NaK3(SeO3)2 in P-3m1; ML-DFT-r2SCAN; electron effective mass along c: 2.74 m_e
Cs3KSi2Hg2Te8 in P21, #4; ML-r2SCAN+rVV10; electron effective mass along c: 0.60 m_e
Al5As3Se2S in Pbam, #55; ML-DFT-r2SCAN; electron effective mass along c: 0.41 m_e
Nd3Si2O8H in Pnma, #62; ML-DFT-r2SCAN; electron effective mass along c: 1.57 m_e
Mg6AlP5 in P63mc, #186; ML-r2SCAN+rVV10; electron effective mass along c: 0.48 m_e
Cs4Y3US8 in Cm, #8; ML-r2SCAN+rVV10; electron effective mass along c: 0.57 m_e
SrMg5Sb4 in P-3m1, #164; ML-r2SCAN+rVV10; electron effective mass along c: 0.73 m_e
CRh2O5 in P-1, #2; ML-DFT-r2SCAN; electron effective mass along c: 2.15 m_e